Values estimated by a neural network for possibly hypothetical materials:

Crystal	Method	Remark	n-SBH [eV]
HoRh(110)/Nd<sub>2</sub>O<sub>2</sub>Te(103) Schottky contact	ML-r2SCAN+rVV10 with HSE06 band edges	this method failed a lab check; 4f levels left out	0.63